Neural-network predictions for possibly hypothetical materials (not first-principles results).

1L WSSe (S side down) in contact with Hf(10-10) by ML-r2SCAN+rVV10 with HSE06 band edges (remark: this method failed a lab check) → electron barrier 0.92 eV
1L ZrS3 in contact with Au(111) by ML-r2SCAN+rVV10 with HSE06 band edges (remark: this method failed a lab check) → electron barrier 0.16 eV